Crystal, Space group, System, Functional, Result
MgAlBO4, I-4, (103) surface plane, an ML model of the study of adsorption in HSE06+D4 (starting from r2SCAN's structures), adsorption energy of H2O by HSE06+D4 -1.60 eV
Au31InS16, R-3m, (01-18) surface plane, ML-RPBE, adsorption energy of OOH by RPBE 3.99 eV
CaPtAl, Pbcm, (100) surface, ML-RPBE, adsorption energy of Cl by RPBE -2.28 eV
VCuGeIr5, P4/mmm, (112) surface plane, ML-RPBE, adsorption energy of OH by RPBE -0.18 eV
ZnBe3O4, I-42m, (112) surface plane, ML-RPBE, adsorption energy of CO by RPBE -0.68 eV
Mn4SiC3, P6_3/mmc, (10-13) surface plane, an ML model of the study of adsorption in HSE06 (starting from r2SCAN's structures), adsorption energy of O by HSE06 -0.65 eV
W2CrB2, P4/mmm, (110) surface plane, ML-r²SCAN, adsorption energy of CO by r2SCAN -2.36 eV
GeNbO4, Pna2_1, (310) surface plane, ML-RPBE, adsorption energy of O by RPBE 1.31 eV
Pd6AuAl, C2/m, (31-2) surface plane, ML-RPBE, adsorption energy of OH by RPBE 0.02 eV
ScZr3P4, P2/c, (010) surface plane, ML-r²SCAN, adsorption energy of CO by r2SCAN -0.85 eV
U2Rh12In7, P-6, (11-21) surface plane, an ML model of the study of adsorption in HSE06+D4 (starting from r2SCAN's structures), adsorption energy of H by HSE06+D4 -0.95 eV
BaTh3As4, Pm-3m, (100) surface plane, an ML model of the study of adsorption in HSE06 (starting from r2SCAN's structures), adsorption energy of O by HSE06 -1.10 eV